Calculated results with some random noise added

monoclinic HfO2 [P21/c], In substituting for Hf beside substitutional Ba on the Hf sublattice; approximate HSE06; binding energy at E_F = mid-gap: -0.05 eV
CuAu-I ordered InGaAs2 [P-4m2], In vacancy beside Si substituting for In, an ordered alloy; approximate HSE06; (-1/-2) level measured from the valence band maximum: 0.46 eV